Learned estimates of DFT results for materials that may not exist (not first-principles results).

P2/c ZnWO4(010) on P4/nmm NdOBr(001); ML-r2SCAN+rVV10 with HSE06 band edges (remark: 4f levels left out); hole barrier from ZnWO4 into NdOBr: -0.24 eV
SrLiScS3 (Pmm2), at 300 K; ML-r²SCAN; κ_lat without phonon-isotope scattering: 3.5 W/mK
Ba3GdZr6WO24 (Cm, No. 8); ML-r²SCAN; electron effective mass: 7.2 m_e
MgS0.3125Te0.6875/InP on GaAs(001); ML-HSE06+SOC (remark: this method failed a lab check); electron barrier from MgS0.3125Te0.6875 into InP: -0.57 eV
Sr3ZrSn2O9 (P-1, No. 2); ML-r²SCAN; clamped-ion dielectric permittivity ε(∞): 3.95
Pd4CuSi (P4/mcc, No. 124), (112) face; ML-r²SCAN; vacuum work function: 4.83 eV
GaN channel with an a-Nb2Zr2O9 dielectric; ML-r2SCAN with hybrid band edges (remark: a learned potential made the glass; this method failed a lab check); electron tunneling barrier: 0.92 eV
La3Zr2Ti6Sn3Rh16 (P-31m, No. 162); ML-r²SCAN; Drude plasma frequency: 2.55 eV